Estimated by a model fitted to DFT

Within ML-predicted HSE06, interstitial Na beside Y at a Hf site in monoclinic HfO2 (space group P21/c) is found to have an energy gain upon Y_Hf(0) + Na_i(+1) → Y_Hf–Na_i(+1) of 0.14 eV.